# Predictions of a model fitted to DFT for real and hypothetical materials (not simulated directly)

* Sm3Cu2In4 [C2/m]: ML-r2SCAN reflectance (550 nm) 45.9 %
* strontium gold bismuth antimonide Sr2Au2BiSb [P-6m2]: ML-r2SCAN+rVV10 reflectance (550 nm) 54.9 %